Estimated by a model fitted to DFT

According to ML-HSE06, interstitial Li next to interstitial Ni in diamond cubic Si (Fd-3m) has an E$_{bind}$ (> 0 is attractive) for Fermi level at the conduction band minimum of 0.08 eV.
According to ML-estimated HSE06, a defect pair of a nickel interstitial defect and tungsten replacing hafnium in monoclinic HfO$_2$ has an E$_{bind}$ (> 0 is attractive) for W$_{\mathrm{Hf}}$ (q = -3) + Ni$_{\mathrm{i}}$ (q = -1) → (W$_{\mathrm{Hf}}$-Ni$_{\mathrm{i}}$) (q = -4) of 1.01 eV.
According to surrogate HSE06, Mg on Ga's site next to interstitial Ni in wurtzite GaN (P63mc) has an E$_{bind}$ (> 0 is attractive) for Mg$_{\mathrm{Ga}}$ (q = -1) + Ni$_{\mathrm{i}}$ (q = +1) → (Mg$_{\mathrm{Ga}}$-Ni$_{\mathrm{i}}$) (q = 0) of 0.89 eV.
At the ML-predicted HSE06 level, Sn on Al's site next to interstitial Co in theta-Al2O3 (C2/m) shows an E$_{bind}$ (> 0 is attractive) for neutral pair from neutral constituents of 1.71 eV.
At the ML-predicted HSE06 level, a defect pair of zinc replacing carbon and magnesium replacing silicon in 4H-SiC shows an E$_{bind}$ (> 0 is attractive) for neutral pair from neutral constituents of 2.33 eV.
At the ML-HSE06 level, a defect pair of a hydrogen interstitial defect and arsenic replacing nitrogen in beta-Si$_3$N$_4$ shows an E$_{bind}$ (> 0 is attractive) for Fermi level in the middle of the gap of 0.37 eV.
According to ML-predicted HSE06, a defect pair of an oxygen vacancy and beryllium replacing gallium in InGaZnO$_4$ (P2/m) (atomically ordered alloy) has an E$_{bind}$ (> 0 is attractive) for neutral pair from neutral constituents of 2.71 eV.
According to ML-estimated HSE06, a defect pair of an iron interstitial defect and zinc replacing gallium in GaP has an E$_{bind}$ (> 0 is attractive) for neutral pair from neutral constituents of 1.74 eV.
At the ML-predicted HSE06 level, a defect pair of sulfur replacing oxygen and magnesium replacing zirconium in monoclinic ZrO$_2$ (P2$_1$/c) shows an E$_{bind}$ (> 0 is attractive) for Mg$_{\mathrm{Zr}}$ (q = -2) + S$_{\mathrm{O}}$ (q = +4) → (Mg$_{\mathrm{Zr}}$-S$_{\mathrm{O}}$) (q = +2) of 3.43 eV.
At the ML-estimated HSE06 level, Fe on Zn's site next to interstitial Ni in wurtzite ZnO (P63mc) shows an E$_{bind}$ (> 0 is attractive) for Fe$_{\mathrm{Zn}}$ (q = 0) + Ni$_{\mathrm{i}}$ (q = 0) → (Fe$_{\mathrm{Zn}}$-Ni$_{\mathrm{i}}$) (q = 0) of 0.37 eV.
At the ML-predicted HSE06 level, Be on Hf's site next to Sc on Hf's site in HfZrO4 (Pc) (an ordered alloy) shows an E$_{bind}$ (> 0 is attractive) for neutral pair from neutral constituents of 1.17 eV.
At the estimated HSE06 level, a defect pair of tin replacing gallium and molybdenum replacing gallium in monoclinic Ga$_2$O$_3$ shows an E$_{bind}$ (> 0 is attractive) for Fermi level at the host's own trapped hole's level of -1.07 eV.
At the ML-predicted HSE06 level, a defect pair of a hafnium vacancy and germanium replacing hafnium in HfSiO$_4$ (I4$_1$/amd) shows an E$_{bind}$ (> 0 is attractive) for Ge$_{\mathrm{Hf}}$ (q = 0) + V$_{\mathrm{Hf}}$ (q = +2) → (Ge$_{\mathrm{Hf}}$-V$_{\mathrm{Hf}}$) (q = +2) of 0.1 eV.
At the ML-estimated HSE06 level, a defect pair of a lithium interstitial defect and silicon replacing nitrogen in hexagonal BN shows an E$_{bind}$ (> 0 is attractive) for Si$_{\mathrm{N}}$ (q = 0) + Li$_{\mathrm{i}}$ (q = +1) → (Si$_{\mathrm{N}}$-Li$_{\mathrm{i}}$) (q = +1) of 0.85 eV.
At the ML-HSE06 level, a defect pair of a hydrogen interstitial defect and lithium replacing tungsten in 2H-WSe$_2$ shows an E$_{bind}$ (> 0 is attractive) for Fermi level at the conduction band minimum of 1.41 eV.
At the surrogate HSE06 level, Sn on La's site next to a vacancy of La in hexagonal La2O3 (P-3m1) shows an E$_{bind}$ (> 0 is attractive) for Fermi level in the middle of the gap of 0.66 eV.
According to estimated HSE06, a defect pair of a lithium interstitial defect and an aluminum vacancy in rhombohedral LaAlO$_3$ (R$\bar{3}$c) has an E$_{bind}$ (> 0 is attractive) for V$_{\mathrm{Al}}$ (q = -1) + Li$_{\mathrm{i}}$ (q = +1) → (V$_{\mathrm{Al}}$-Li$_{\mathrm{i}}$) (q = 0) of 1.84 eV.
At the ML-HSE06 level, a defect pair of a tellurium vacancy and aluminum replacing cadmium in CdTe shows an E$_{bind}$ (> 0 is attractive) for Al$_{\mathrm{Cd}}$ (q = +1) + V$_{\mathrm{Te}}$ (q = 0) → (Al$_{\mathrm{Cd}}$-V$_{\mathrm{Te}}$) (q = +1) of 0 eV.
At the surrogate HSE06 level, a defect pair of a nitrogen interstitial defect and a copper interstitial defect in GaAs shows an E$_{bind}$ (> 0 is attractive) for Fermi level at the conduction band minimum of 1.01 eV.
At the surrogate HSE06 level, a defect pair of a cobalt interstitial defect and phosphorus replacing aluminum in AlN shows an E$_{bind}$ (> 0 is attractive) for neutral pair from neutral constituents of 1.73 eV.
According to ML-predicted HSE06, a defect pair of sulfur replacing selenium and niobium replacing zinc in ZnSe has an E$_{bind}$ (> 0 is attractive) for Nb$_{\mathrm{Zn}}$ (q = -1) + S$_{\mathrm{Se}}$ (q = 0) → (Nb$_{\mathrm{Zn}}$-S$_{\mathrm{Se}}$) (q = -1) of 0.22 eV.
At the ML-HSE06 level, a defect pair of a fluorine interstitial defect and beryllium replacing silicon in low quartz (SiO$_2$) shows an E$_{bind}$ (> 0 is attractive) for Be$_{\mathrm{Si}}$ (q = -1) + F$_{\mathrm{i}}$ (q = -1) → (Be$_{\mathrm{Si}}$-F$_{\mathrm{i}}$) (q = -2) of 0.03 eV.
According to estimated HSE06, a defect pair of a fluorine interstitial defect and silicon at a substitutional site in C (Fd$\bar{3}$m) has an E$_{bind}$ (> 0 is attractive) for neutral pair from neutral constituents of 0.55 eV.
According to surrogate HSE06, a defect pair of a fluorine interstitial defect and a chromium interstitial defect in Ge has an E$_{bind}$ (> 0 is attractive) for Cr$_{\mathrm{i}}$ (q = +2) + F$_{\mathrm{i}}$ (q = -1) → (Cr$_{\mathrm{i}}$-F$_{\mathrm{i}}$) (q = +1) of 0.95 eV.